{"compound": "Pa8HfS17", "space_group": "C2/m", "method": "ML-r²SCAN", "free-carrier plasma frequency [eV]": 0.56}
{"compound": "GdScSb", "space_group": "No. 129", "method": "ML-r²SCAN, from the Fermi surface", "mean plasma frequency [eV]": 2.41}
{"compound": "ScSiBi", "space_group": "P4/nmm", "method": "ML-r²SCAN", "free-carrier plasma frequency [eV]": 5.29}
{"compound": "Y3TiBi5", "space_group": "No. 6", "method": "ML-r²SCAN+rVV10", "free-carrier plasma frequency [eV]": 2.73}
{"compound": "MgZrTi", "space_group": "No. 129", "method": "ML-r²SCAN", "free-carrier plasma frequency [eV]": 3.00}
{"compound": "Mg3InNi6Pd6", "space_group": "No. 122", "method": "ML-r²SCAN", "free-carrier plasma frequency [eV]": 3.84}
{"compound": "AlZn15Ga2", "space_group": "No. 160", "method": "ML-r²SCAN", "free-carrier plasma frequency [eV]": 6.93}
{"compound": "La3Br4Ge4", "space_group": "C2/m", "method": "ML-r²SCAN", "free-carrier plasma frequency [eV]": 1.88}
{"compound": "ZrTi2Sb", "space_group": "No. 131", "method": "ML-r²SCAN", "free-carrier plasma frequency [eV]": 2.93}
{"compound": "MnCoPt6", "space_group": "No. 12", "method": "ML-r²SCAN", "free-carrier plasma frequency [eV]": 3.96}
{"compound": "Sn6Ge", "space_group": "No. 15", "method": "ML-r²SCAN", "free-carrier plasma frequency [eV]": 4.09}
{"compound": "Au3Pd4Si4", "space_group": "No. 71", "method": "ML-r²SCAN", "free-carrier plasma frequency [eV]": 4.36}